Estimated by a model fitted to DFT

ML-estimated r²SCAN run on polar orthorhombic hafnium oxide, vacancy-mediated Cd diffusion on the Hf sublattice, charge state -6 finished: migration barrier = 2.36 eV
surrogate HSE06 run on 4H-silicon carbide, Al on the Si site neighboring Mn in an interstitial position finished: E_bind (Al_Si^{-1} + Mn_i^{+3} -> (Al_Si-Mn_i)^{+2}, isolated defects minus complex) = 1.95 eV
ML-estimated HSE06 run on monoclinic gallium oxide, Ga self-interstitial neighboring K in an interstitial position (remark: shallow levels aren't counted) finished: E(+4/+2) - E_VBM = 3.21 eV
ML-predicted r²SCAN run on tetragonal zirconia, vacancy-mediated Si diffusion on the Zr sublattice, charge state -4 finished: migration barrier = 3.36 eV
surrogate HSE06 run on zircon (ZrSiO4), As on the Si site neighboring Be on the Zr site finished: E_bind (As_Si^{+1} + Be_Zr^{+1} -> (As_Si-Be_Zr)^{+2}, isolated defects minus complex) = 0.22 eV
ML-HSE06 run on HfZrO4 in Pc, Be on Zr's site next to N on O's site, an ordered alloy (remark: shallow levels aren't counted) finished: E(+5/+3) - E_VBM = 1 eV
estimated HSE06 run on w-aluminum nitride, As on the N site neighboring Zr on the Al site (remark: shallow levels aren't counted) finished: E(+4/+3) - E_VBM = 0.14 eV
ML-HSE06 run on zinc-blende cadmium telluride in F-43m, #216, P on the Cd site neighboring K in an interstitial position (remark: shallow levels aren't counted) finished: E(+2/0) - E_VBM = 0.93 eV
estimated HSE06 run on α-Al2O3 in R-3c, P on Al's site next to Ti on Al's site (remark: shallow levels aren't counted) finished: E(-3/-4) - E_VBM = 7.63 eV
ML-HSE06 run on α-quartz silica, C on the Si site neighboring an O-on-Si antisite defect finished: E_bind (C_Si^{0} + O_Si^{-1} -> (C_Si-O_Si)^{-1}, isolated defects minus complex) = 1.19 eV
ML-HSE06 run on zircon-type hafnium silicate, Ag on the Si site neighboring La on the Si site finished: E_bind (neutral defects, isolated defects minus complex) = 0.79 eV
surrogate r²SCAN run on diamond-cubic carbon, vacancy-mediated Mo diffusion on the C sublattice, charge state +1 finished: migration barrier = 8.42 eV
estimated HSE06 run on wurtzite GaN in P63mc, In on Ga's site next to interstitial Cr finished: E_bind (In_Ga^{0} + Cr_i^{+1} -> (In_Ga-Cr_i)^{+1}, isolated defects minus complex) = 0.1 eV
surrogate HSE06 run on bixbyite In2O3 in Ia-3, Cd on In's site next to W on In's site finished: E_bind (Cd_In^{-1} + W_In^{+3} -> (Cd_In-W_In)^{+2}, isolated defects minus complex) = 1.37 eV
estimated HSE06 run on zinc-blende Si0.5Ge0.5, Pd on the Si site neighboring Ni in an interstitial position, compositionally ordered alloy (remark: shallow levels aren't counted) finished: E_CBM - E(-1/-2) = 0.01 eV
estimated HSE06 run on anatase titanium dioxide in I4_1/amd, #141, F on the O site neighboring Cl in an interstitial position finished: E_bind (F_O^{+1} + Cl_i^{0} -> (F_O-Cl_i)^{+1}, isolated defects minus complex) = 0.12 eV
ML-estimated HSE06 run on diamond cubic Si in Fd-3m, Cr on Si's site next to interstitial Si finished: E_bind (Cr_Si^{0} + Si_i^{+2} -> (Cr_Si-Si_i)^{+2}, isolated defects minus complex) = 1.42 eV
ML-predicted HSE06 run on wurtzite zinc oxide in P6_3mc, #186, Be on the Zn site neighboring P on the Zn site finished: E_bind (Fermi level at the valence band maximum, isolated defects minus complex) = 0.1 eV